Estimates, from a fitted model

Each compound, then its ML-estimated Poisson's ratio
Cs3Rb9P11N3 is 0.28
Ba0.92Ni4Sb4.81Sn7.19 is 0.27
La0.9Y0.1Zn0.6Sb2 is 0.28
Ti6Ce7Ta4Co12N6 is 0.31
CeCoIn2 is 0.32
Co2Se is 0.32
Bi6CaCs2Eu2O14 is 0.28
Zr2Pd0.02Ni0.98 is 0.41
AlB2Ni2 is 0.28
Nb6InSi2C4 is 0.25
InCdS3Ag is 0.38
Y2Si2S7 is 0.29
InH7C2.85Li0.15S2 is 0.29
Hf3Pd5 is 0.37
Nb2SB0.96C0.04 is 0.24
TiGe is 0.25
HfMgN2 is 0.19
Mn3C2 is 0.25
Ni4Sb4.79Sn7.21 is 0.29
Co2Ir is 0.28
Ba2YbTi2P5 is 0.25
Ge4C is 0.20
ErMo2Si2C is 0.27
LaWClO4 is 0.31
La2YbNbO7 is 0.28
Ba0.92Ni4Ge3.73Sb8.27 is 0.27
Ta0.9Nb0.1C0.99 is 0.23
Co0.25Ir0.75 is 0.26
Ca4SbPO is 0.21
Y6Al7PC9 is 0.21
Li0.4W0.85Mo0.15O3 is 0.27
Hg0.75Bi0.4975Cd2.25Te0.01Cl1.4925 is 0.35